Values estimated by a neural network for known or invented materials.

When monoclinic BiNaRb₂Br₆ (P2₁/c) is calculated with ML-r2SCAN+rVV10, the predicted SOC-corrected minimum direct gap is 2.8 eV.